Values estimated by a neural network for materials that may not exist.

Compound	Theory	Remark	Electron barrier [eV]
Ta(110)/ML h-BN contact	ML-r2SCAN+rVV10 with HSE06 band edges	this method failed a lab check	3.16
NiAl(110)/ML PdSe2 contact	ML-r2SCAN+rVV10 with HSE06 band edges	this method failed a lab check	1.02
monolayer GaS on Hf(0001)	ML-r2SCAN+rVV10 with HSE06 band edges	this method failed a lab check	1.67
Mg(10-10)/ML antimonene contact	ML-r2SCAN+rVV10 with HSE06 band edges	this method failed a lab check	0.65
RhTe2/ML MoSSe (S side down) contact	ML-r2SCAN+rVV10 with HSE06 band edges	this method failed a lab check	0.59
monolayer MoS2 on Cd(0001)	ML-r2SCAN+rVV10 with HSE06 band edges	this method failed a lab check	0.23
monolayer PbI2 on Os(0001)	ML-r2SCAN+rVV10 with HSE06 band edges	this method failed a lab check	0.24
WSi2(110)/ML MoSe2 contact	ML-r2SCAN+rVV10 with HSE06 band edges	this method failed a lab check	0.60
Rh(111)/ML GaSe contact	ML-r2SCAN+rVV10 with HSE06 band edges	this method failed a lab check	1.07
monolayer Bi2Te3 on Pt3Sn(111)	ML-r2SCAN+rVV10 with HSE06 band edges	this method failed a lab check	-0.49
monolayer SnSe on As(01-12)	ML-r2SCAN+rVV10 with HSE06 band edges	this method failed a lab check	1.02
TaC(100)/ML MoSi2N4 contact	ML-r2SCAN+rVV10 with HSE06 band edges	this method failed a lab check	0.01
VTe2/ML antimonene contact	ML-r2SCAN+rVV10 with HSE06 band edges	this method failed a lab check	1.23
Y(10-10)/ML WSSe (S side down) contact	ML-r2SCAN+rVV10 with HSE06 band edges	this method failed a lab check	0.76
VSe2/ML InSe contact	ML-r2SCAN+rVV10 with HSE06 band edges	this method failed a lab check	1.05
HfSiS/ML PtSe2 contact	ML-r2SCAN+rVV10 with HSE06 band edges	this method failed a lab check	0.76